compound	symmetry	method	predicted energy band gap [eV]
cubic RhFe3Sr2O10	Fd-3m	ML-hybrid DFT (HSE06)	0.00
trigonal Be4CaCSb2	P-3m1	ML-hybrid DFT (HSE06)	0.00
tetragonal Cr3Rb6I5Cl10	P4/mmm	ML-hybrid DFT (HSE06)	2.01
monoclinic C10H8ClNO3	P2_1	ML-hybrid DFT (HSE06)	3.79
orthorhombic Ga5Ir6Co	Immm	ML-hybrid DFT (HSE06)	0.00
SrCaLa2Ta4N6O6	P-1	ML-hybrid DFT (HSE06)	2.17
orthorhombic AuPt14PdCu7Fe7	Amm2	ML-hybrid DFT (HSE06)	0.00
rhombohedral MgMo3Se6O24	R3	ML-hybrid DFT (HSE06)	2.85